Estimated by a model fitted to DFT

crystal; space group; system; method; migration barrier [eV]
GeO2; P3121; Mo migration by the interstitial mechanism, α-quartz, charge +2; estimated r2SCAN; 1.27
stannic oxide; P4₂/mnm, No. 136; migration of the Fe interstitial, rutile, +3 charge state; surrogate r2SCAN; 0.55
silicon carbide; P6₃mc, No. 186; vacancy-assisted diffusion of substitutional Li on Si sites, 4H, -3 charge state; ML-HSE06; 3.7
dicopper oxide; Pn3̄m, No. 224; migration of the Cr interstitial, cuprite, +1 charge state; ML-estimated r2SCAN; 0.5
lanthanum(III) oxide; P3̄m1, No. 164; vacancy-assisted diffusion of substitutional Ni on La sites, hexagonal, -2 charge state; estimated r2SCAN; 2.1
zinc(II) oxide; -; migration of the Co interstitial, +1 charge state; ML-r2SCAN; 0.74
zirconium oxide; P4₂/nmc, No. 137; migration of the Ar interstitial, tetragonal, neutral; ML-HSE06; 1.26
boron arsenide; F4̄3m, No. 216; vacancy-assisted diffusion of substitutional Zr on B sites, zinc-blende, -4 charge state; ML-estimated HSE06; 3.97
MoS2; P63/mmc; H migration by the interstitial mechanism, bulk 2H, charge +1; surrogate r2SCAN; 0.54